Machine-learning estimates, not calculations

1. Co2Si(100) (Pnma) on top of TaRu(101) (P4/mmm): ML-estimated r2SCAN+rVV10 ideal work of separation 5.01 J/m2
2. V5Si3(110) (I4/mcm) on top of Ag2BaSnS4(001) (I222): ML-estimated r2SCAN+rVV10 (remark: this method failed a lab check: work of separation) ideal work of separation 2.71 J/m2
3. Ag(001) bonded to CoSi2(110) (fluorite type): ML-estimated r2SCAN+rVV10 (remark: this method has passed no lab check, and failed one on pairs that react) ideal work of separation 2.28 J/m2
4. Ti5Al2C3(0001) (R-3m) on top of NaCl(100) (Fm-3m): ML-estimated r2SCAN+rVV10 (remark: this method failed a lab check: work of separation) ideal work of separation 0.59 J/m2
5. MgAu(110) (Pm-3m) on top of MgWO4(010) (P2/c): ML-estimated r2SCAN+rVV10 (remark: this method failed a lab check: work of separation) ideal work of separation 0.73 J/m2
6. P4/nmm LaCuOS(102) on F-43m AlAs(110): ML-estimated r2SCAN+rVV10 ideal work of separation 1.1 J/m2
7. ScAl3N4(010) (Cm) [wurtzite (11-20)] on top of MnF2(101) (P4_2/mnm): ML-estimated r2SCAN+rVV10 ideal work of separation 2.15 J/m2
8. LaMg(100) (Pm-3m) on top of La3TaO7(110) (Cmcm): ML-estimated r2SCAN+rVV10 (remark: this method failed a lab check: work of separation) ideal work of separation 1.42 J/m2
9. Ni3Sn4(100) (C2/m) on top of Mo(100) (Im-3m): ML-estimated r2SCAN+rVV10 ideal work of separation 4.26 J/m2
10. P6/mmm TaB2(0001) on P63/m Nb3S4(10-10): ML-estimated r2SCAN+rVV10 ideal work of separation 2.52 J/m2
11. SrAgP(10-12) (P6_3/mmc) on top of RbLaO2(0001) (R-3m): ML-estimated r2SCAN+rVV10 ideal work of separation 0.23 J/m2
12. Hf(10-11) (P6_3/mmc) on top of CdF2(111) (Fm-3m): ML-estimated r2SCAN+rVV10 (remark: this method failed a lab check: work of separation) ideal work of separation 2.95 J/m2
13. Hf3Te2(001) (I4/mmm) on top of SrRuO3(100) (Pnma): ML-estimated r2SCAN+rVV10 ideal work of separation 0.48 J/m2
14. FeNi(001) (P4/mmm) on top of Ba3SiO5(112) (I4/mcm): ML-estimated r2SCAN+rVV10 (remark: this method failed a lab check: work of separation) ideal work of separation 0.39 J/m2
15. I4/mmm WSi2(110) on P-31m PbSb2O6(11-20): ML-estimated r2SCAN+rVV10 (remark: this method failed a lab check: work of separation) ideal work of separation 2.43 J/m2
16. Ta2N(11-2-1) (P-31m) on top of NbAu2(10-10) (P6/mmm): ML-estimated r2SCAN+rVV10 ideal work of separation 4.75 J/m2